# Predictions of a model fitted to DFT for known or invented materials (not calculations)

Crystal; Symmetry; Method; Remark; Result
tetragonal BeMgSi2As4; No. 82; ML-r2SCAN; -; ε_∞ 9.5
CuPt5S8; F-43m; ML-HSE06; -; predicted E_gap 0.00 eV
hexagonal Eu4OF6; No. 186; ML-r²SCAN+rVV10; without LO-TO splitting; highest-frequency Γ mode without LO–TO splitting 443 cm^-1
tetragonal Cd3Cs2Te4; No. 132; ML-HSE06; -; predicted E_gap 2.20 eV